ML-HSE06 gives lithium guanidinate (space group P21/c) an estimated min. direct gap of 5.81 eV.
ML-HSE06 predicts that DyPS4 (space group P-1) (remark: 4f levels left out) has an estimated min. direct gap of 3.09 eV.
ML-HSE06 gives Ca3HgH2Cl6 (space group Pbam) an estimated min. direct gap of 4.51 eV.
ML-HSE06 gives Pr3SbS3 (space group C2) (remark: 4f levels left out) an estimated min. direct gap of 0.95 eV.
ML-HSE06 gives C6H18FeCsN4S5P2 (space group P-1) an estimated min. direct gap of 2.79 eV.
ML-GW (G0W0 from r2SCAN) gives lithium nickel cobalt oxide (LiNi4CoO6) (space group P-1) an estimated min. direct gap of 2.39 eV.
ML-r2SCAN+rVV10 gives La16H20Cu2SnN2O22 (space group P-1) an estimated min. direct gap of 1.98 eV.
ML-HSE06 predicts that chromium gold sulfide (CrAuS2) (space group P63/mmc) has an estimated min. direct gap of 2.33 eV.
ML-HSE06 predicts that Si11H17NO3S (space group Ama2) has an estimated min. direct gap of 4.13 eV.
ML-HSE06 predicts that ordered Li0.5Na0.5Zn2FeO4 (space group Pm) has an estimated min. direct gap of 3.49 eV.
ML-HSE06 gives Na5Yb2Co3Pd5O20 (space group Imma) an estimated min. direct gap of 2.67 eV.
ML-HSE06 gives C4H20B6N2O14 (space group P-1) an estimated min. direct gap of 7.61 eV.
ML-r2SCAN+rVV10 predicts that FrSr4As2PI2Cl6 (space group C2) has an estimated min. direct gap of 1.94 eV.
ML-r2SCAN+rVV10 gives In2SnH2Br2 (space group Cmmm) an estimated min. direct gap of 1.27 eV.
ML-HSEsol predicts that bismuth scandium sulfide (BiSc3S6) (space group R3) has an estimated min. direct gap of 2.68 eV.
ML-r²SCAN predicts that sodium uranium tin sulfide (Na3USn2S6) (space group C2/m) has an estimated min. direct gap of 0.94 eV.
ML-HSE06 predicts that rubidium potassium mercury antimonide (Rb2K2HgSb2) (space group C2/m) has an estimated min. direct gap of 1.62 eV.
ML-HSE06 predicts that Ba2NiTeO6 (space group P-3m1) has an estimated min. direct gap of 4.32 eV.
ML-r²SCAN predicts that Ba5Sb2Te2 (space group Cc) has an estimated min. direct gap of 1.39 eV.
ML-r²SCAN predicts that yttrium silver selenide (YAg3Se3) (space group R-3) has an estimated min. direct gap of 1.14 eV.
ML-r2SCAN+rVV10 predicts that Hf7ZnHgPd7Se23 (space group Cm) has an estimated min. direct gap of 0.55 eV.
ML-r²SCAN gives Ag2ZnO4 (space group I41/a) an estimated min. direct gap of 1.08 eV.
ML-HSE06 gives Ba5Bi17O23(PO4)5 (space group Cm) an estimated min. direct gap of 3.81 eV.
ML-HSE06 predicts that Ba7In14Bi2RuO33 (space group P-1) has an estimated min. direct gap of 2.13 eV.